Machine-learning estimates, not calculations

ML-predicted HSE06 hybrid DFT predicts that C on O's site next to W on Sc's site in cubic Sc2O3 (Ia-3) has an E$_b$ (positive = bound) for C$_{O}^{-2}$ + W$_{Sc}^{+1}$ -> (C$_{O}$-W$_{Sc}$)$^{-1}$ of 2.15 eV. estimated HSE06 hybrid DFT gives the Sc$_{Zr}$-As$_{O}$ associate in m-zirconia an E$_b$ (positive = bound) for As$_{O}^{+2}$ + Sc$_{Zr}^{-1}$ -> (As$_{O}$-Sc$_{Zr}$)$^{+1}$ of 0.89 eV. ML-predicted HSE06 hybrid DFT gives the C$_{i}$-As$_{O}$ associate in hexagonal lanthanum oxide (P-3m1) an E$_b$ (positive = bound) for As$_{O}^{-1}$ + C$_{i}^{-2}$ -> (As$_{O}$-C$_{i}$)$^{-3}$ of 0.22 eV. ML-predicted HSE06 hybrid DFT predicts that the F$_{i}$-Cu$_{i}$ associate in monoclinic hafnium oxide (P2$_1$/c) (remark: shallow levels aren't counted) has a double donor level (+2/+1) above E$_v$ of 0.99 eV. ML-HSE06 hybrid DFT predicts that the Vac$_{Ga}$-Y$_{Ga}$ associate in zinc blende gallium arsenide (F-43m) has an E$_b$ (positive = bound) for Y$_{Ga}^{0}$ + Vac$_{Ga}^{-2}$ -> (Y$_{Ga}$-Vac$_{Ga}$)$^{-2}$ of 0.34 eV. estimated HSE06 hybrid DFT predicts that the Y$_{Cu}$-C$_{O}$ associate in cuprite (cuprous oxide) has an E$_b$ (positive = bound) for E$_F$ at midgap of 1.74 eV. surrogate HSE06 hybrid DFT predicts that the Vac$_{N}$-W$_{Ga}$ associate in wurtzite gallium nitride (P6$_3$mc) (remark: shallow levels aren't counted) has an acceptor ionization energy (0/−1) of 3.05 eV. surrogate HSE06 hybrid DFT predicts that the Cl$_{i}$-Mg$_{W}$ associate in 2H-tungsten disulfide (remark: shallow levels aren't counted) has an acceptor ionization energy (0/−1) of 0.29 eV. ML-HSE06 hybrid DFT gives Ni hopping between interstitial positions in diamond-cubic silicon (singly positive) a migration barrier of 0.22 eV. ML-predicted HSE06 hybrid DFT predicts that Be on Y's site next to C on O's site in cubic Y2O3 (Ia-3) (remark: shallow levels aren't counted) has a transition level (+3/+1) below E$_c$ of 2.48 eV. ML-predicted HSE06 hybrid DFT predicts that the Sc$_{Si}$-Sc$_{Si}$ associate in alpha-quartz silica has an E$_b$ (positive = bound) for E$_F$ at the VBM of 1.1 eV. ML-HSE06 hybrid DFT predicts that a vacancy of Zr next to interstitial K in ZrSiO4 (I41/amd) (remark: shallow levels aren't counted) has a transition level (+1/−1) above E$_v$ of 1.19 eV. surrogate HSE06 hybrid DFT predicts that the Cd$_{La}$-Be$_{La}$ associate in rhombohedral lanthanum aluminate (R-3c) (remark: shallow levels aren't counted) has a donor ionization energy (+1/0) of 4.78 eV. ML-estimated HSE06 hybrid DFT predicts that the Mg$_{Zn}$-Ba$_{Zn}$ associate in IGZO (P2/m) (long-range-ordered alloy) (remark: shallow levels aren't counted) has a donor level (+1/0) above E$_v$ of 0.51 eV. surrogate HSE06 hybrid DFT predicts that the F$_{i}$-Vac$_{C}$ associate in diamond (carbon) (remark: shallow levels aren't counted) has an acceptor ionization energy (0/−1) of 1.56 eV. surrogate HSE06 hybrid DFT predicts that vanadium hopping between interstitial positions in diamond-cubic germanium (net charge 0) has a migration barrier of 0.95 eV.